# Neural-network predictions (not simulated directly)

compound & space group & theory & estimated energy gap [eV] \\
\hline
Zr$_{9}$SnBiBrO$_{23}$ & Cmcm, no. 63 & ML-G0W0@HSE06 with spin-orbit coupling & 2.97 \\